Machine-learning estimates for possibly hypothetical materials (not first-principles results):

Crystal, Functional, Work function difference (film minus the substrate) [eV]
"Ni3S2 (01-12) with a FeRh (111) overlayer, coincidence cell 2", ML-r²SCAN+rVV10, -0.38
YSe (100) with an Al (110) overlayer, ML-r²SCAN+rVV10, 1.53